README: all listed values are machine-learned estimates of what the stated method would give and should not be cited as calculations or measurements. Some random noise has been added.

Here the binding energy (positive if they attract) (between neutral defects) for the tin–niobium complex (Sn(Zr)–Nb(Si)) in zircon (ZrSiO4) is given by ML-predicted HSE06 hybrid DFT as 0.7 eV.
Using ML-predicted HSE06 hybrid DFT, we find that the binding energy E<sub>b</sub> for neutral pair from neutral constituents (positive means attraction) for the Ag-P pair (Ag<sub>i</sub>–P<sub>Cd</sub>) in cadmium telluride is 1.1 eV.
According to ML-predicted HSE06 hybrid DFT, the association energy (neutral defects, energy released on pairing) for interstitial Na next to interstitial Na in wurtzite AlN (P63mc) equals 2.4 eV.
The binding energy (positive if they attract) (between neutral defects) for Si on Ca's site next to interstitial Nb in CaF2 (Fm-3m), according to ML-predicted HSE06 hybrid DFT, is 1.0 eV.
With exchange and correlation described by ML-predicted HSE06 hybrid DFT, the complex binding energy (neutral defects, positive = bound) for La replacing Sn next to Ru replacing Sn (La_Sn–Ru_Sn) in cassiterite (stannic oxide) is 0.9 eV.
Based on ML-predicted HSE06 hybrid DFT, the binding energy of the complex for neutral defects (isolated defects minus complex) for a Mn–S defect pair (MnZr–SO) in monoclinic ZrO2 (P2_1/c, #14) is estimated at about 2.4 eV.
Note on As on N's site next to C on O's site in Si2N2O (Cmc21): binding energy Eb for neutral defects (positive = bound) with ML-predicted HSE06 hybrid DFT is 0.0 eV.
Based on ML-predicted HSE06 hybrid DFT, the binding energy E$_{b}$ for neutral defects (energy released on pairing) for a nearest-neighbor $\mathrm{Sc_{i}}$–$\mathrm{Al_{N}}$ pair in sinoite (Si$_{2}$N$_{2}$O) is estimated at 3.7 eV.
The table lists the ML-predicted HSE06 hybrid DFT association energy (neutral defects, energy cost of separating the pair) for a zinc–aluminum defect pair (Zn(Si)–Al(i)) in zircon (ZrSiO4) as 8.2 eV.
For the bismuth–copper complex (Bi_O–Cu_i) in anatase O2Ti (I41/amd), the binding energy Eb (energy released on pairing) for neutral pair from neutral constituents at the ML-predicted HSE06 hybrid DFT level of theory is 1.55 eV.
The predicted binding energy for neutral pair from neutral constituents (energy cost of separating the pair) for the P_Si–P_C center in 4H-SiC, using ML-predicted HSE06 hybrid DFT, is 2.0 eV.
The pair binding energy (neutral charge states, negative if unbound) for a defect pair in 1L WSe2 with chromium at a site normally held by W next to hydrogen on the Se sublattice, according to ML-predicted HSE06 hybrid DFT, is 1.3 eV.
Using ML-predicted HSE06 hybrid DFT, we find that the binding energy (positive if they attract) (between neutral defects) for the P–Mn complex (P_Se–Mn_i) in 2H-WSe2 is 2.0 eV.
At the ML-predicted HSE06 hybrid DFT level, the E_b (neutral pair from neutral constituents, positive means attraction) for a vacancy of Mo next to interstitial F in 2H-MoS2 (P63/mmc) is about 1.5 eV.
The short answer is that the ML-predicted HSE06 hybrid DFT pairwise binding energy for a single gold atom replacing Mo adjacent to an adsorbed titanium atom in 1L MoS2 (remark: all defects neutral) is about 5.2 eV.
Result for the nearest-neighbour pair of the tellurium-on-S substitution and arsenic occupying one S site in 1L WS2, ML-predicted HSE06 hybrid DFT level, neutral binding energy (referenced to the two isolated neutral defects, positive if pairing is favoured): 0.7 eV.
